amorphous Er0.7La0.3O1.09N0.27 on GaN by ML-r²SCAN with hybrid band edges (remark: a learned potential made the glass; this method failed a lab check; 4f levels left out) → electron barrier 1.08 eV
a-N$_{0.8}$Ta$_{0.2}$O$_{1.7}$ on Ge by ML-r²SCAN with hybrid band edges (remark: a learned potential made the glass; this method failed a lab check) → electron barrier 2.04 eV
a-Zr$_{0.8}$B$_{0.2}$O$_{1.63}$N$_{0.18}$ on GaN by ML-r²SCAN with hybrid band edges (remark: a learned potential made the glass; this method failed a lab check) → electron barrier 1.37 eV
a-Ca$_{2}$Sc$_{2}$O$_{5}$ on 1L-MoSe$_{2}$ by ML-r²SCAN with hybrid band edges (remark: a learned potential made the glass; this method failed a lab check) → electron barrier 3.02 eV
amorphous Y0.9Al0.1O1.5 on monolayer MoS2 by ML-r²SCAN with hybrid band edges (remark: a learned potential made the glass; this method failed a lab check) → electron barrier 3.48 eV
a-Y$_{0.7}$Si$_{0.3}$O$_{0.66}$N$_{0.66}$ on GaN by ML-r²SCAN with hybrid band edges (remark: a learned potential made the glass; this method failed a lab check) → electron barrier 1.26 eV
a-Hf$_{2}$Y$_{2}$O$_{7}$ on Ge by ML-r²SCAN with hybrid band edges (remark: a learned potential made the glass; this method failed a lab check) → electron barrier 2.72 eV
a-Ba$_{0.8}$Zr$_{0.2}$O$_{1.2}$ on 4H-SiC by ML-r²SCAN with hybrid band edges (remark: a learned potential made the glass; this method failed a lab check) → electron barrier -0.23 eV